## CaLi4O8 (#2)
ML-r2SCAN+U results
mean linear thermal expansion at 300 K: 26 ppm/K

## MnSn2Zn (#63)
ML-r2SCAN, quasi-harmonic to first order results
mean linear thermal expansion at 300 K by r2SCAN: 22 10⁻⁶/K

## Al4CoCu3 (#123)
ML-r2SCAN, quasi-harmonic to first order results
mean linear thermal expansion at 300 K by r2SCAN: 14 10⁻⁶/K

## HgBi4Te5S2 (F-43m)
ML-r2SCAN+rVV10, quasi-harmonic to first order results
mean linear thermal expansion at 300 K by r2SCAN: 12 10⁻⁶/K

## K2Hf3O6(O2) (P21/m)
ML-r2SCAN, quasi-harmonic to first order results
mean linear thermal expansion at 300 K by r2SCAN: 9 10⁻⁶/K

## Co7Ge8La16Ni (#11)
ML-r2SCAN, quasi-harmonic to first order results
mean linear thermal expansion at 300 K by r2SCAN: 11 10⁻⁶/K

## germanium nitride (#159)
ML-r²SCAN results
mean linear thermal expansion at 300 K: 2 ppm/K

## InRu2V (#123)
ML-r2SCAN, quasi-harmonic to first order results
mean linear thermal expansion at 300 K by r2SCAN: 9 10⁻⁶/K

## Al3N4Nb (#194)
ML-r2SCAN, quasi-harmonic to first order results
mean linear thermal expansion at 300 K by r2SCAN: 6 10⁻⁶/K

## AlCoSn7W15 (#227)
ML-r²SCAN results
mean linear thermal expansion at 300 K: 6 ppm/K

## Mn2GaCr3Se8 (R-3m)
ML-r2SCAN, quasi-harmonic to first order results
mean linear thermal expansion at 300 K by r2SCAN: 8 10⁻⁶/K

## N4Ra (#62)
ML-r²SCAN results
mean linear thermal expansion at 300 K: 28 ppm/K

## vanadium aluminum carbide (#194)
ML-r²SCAN results
mean linear thermal expansion at 300 K: 7 ppm/K

## Ti2Bi (I4/mmm)
ML-r²SCAN results
mean linear thermal expansion at 300 K: 11 ppm/K

## Zr2RuO6 (Pbcn)
ML-r²SCAN results
mean linear thermal expansion at 300 K: 5 ppm/K

## BO3W (#176)
ML-r²SCAN results
mean linear thermal expansion at 300 K: 3 ppm/K